* SnO2 (Pbcn), (110) surface: ML-r2SCAN+rVV10 ionization energy 7.38 eV